Estimates, from a fitted model

For each compound: ML-estimated enthalpy of formation [eV/atom]; ML-estimated indentation hardness [GPa]; ML-estimated bulk modulus [GPa]
TlSe₂ -0.20 0.64 24.6
K₃Li₂Gd₃Cl₁₄ -2.45 0.9 25.1
AgHoF4 -3.27 2.0 88
Cs₂AgLaCl₆ -2.19 0.9 24.2
Cu51Ti14 -0.07 3.8 140
FeI -0.27 1.3 22.4
NaCs₂HgCl₆ -1.72 0.9 21.7
KAg2Se2 -0.56 0.52 35.7
La4NdBr6N3 -2.18 2.5 39.5
Tl₂GeO₃ -1.32 2.1 29.3
Na₃Co₂SbS₆ -0.79 1.7 32.0
ZrGe -0.92 8 130
elpasolite Cs₂NaTbCl₆ -2.50 0.75 21.0
Mn₃S₄ -0.85 2.6 54
SiNi₂Rh -0.54 4.9 223
GaOs -0.13 4.0 251